Output of a DFT surrogate (not calculations).

ML-r2SCAN+rVV10 predicts that AgTeSe2 (P4/mmm) has a bare plasma frequency ω_pl of 6.74 eV.

ML-r2SCAN gives VCrNiIr (Pmmm) an intraband plasma energy at the r2SCAN level of 4.85 eV.

ML-r2SCAN gives Ti6FeNi (I4/mmm) a bare plasma frequency ω_pl of 2.96 eV.

ML-r2SCAN predicts that Ca6Li2S (P21/c) has a bare plasma frequency ω_pl of 2.39 eV.

ML-r2SCAN predicts that AgAuIn2 (Cm) has a bare plasma frequency ω_pl of 7.19 eV.

ML-r2SCAN gives Zr4La2Ga3Ti3 (R-3m) a bare plasma frequency ω_pl of 2.14 eV.

ML-r2SCAN predicts that Pt2Tl3 (R-3c) has a bare plasma frequency ω_pl of 3.96 eV.

ML-r2SCAN gives Fe2Ga3 (P6_3/mmc) a bare plasma frequency ω_pl of 2.73 eV.